These calculated values have been blurred a little, so none is exact

Q: What does approximate r2SCAN give for V_Si-mediated Ge_Si diffusion in 3C-SiC (No. 216) (q = 0, unpaired electrons: 2)?
A: The migration barrier for 3D percolation is 4.72 eV.

Q: What does approximate r2SCAN give for interstitial nitrogen diffusion in hexagonal La2O3 (No. 164) (q = -3)?
A: The migration barrier in the (0 0 1) plane is 0.9 eV.